- Nd2 O12 Sc1 Si3 (space group I4₁/a): ML-DFT-r2SCAN electron polaron mass 4.2 m_e
- N6 Sr7 Zr1 (space group Pbcn): ML-r2SCAN shifted to the HSE06 gap onset of direct absorption at 10 per μm 3.06 eV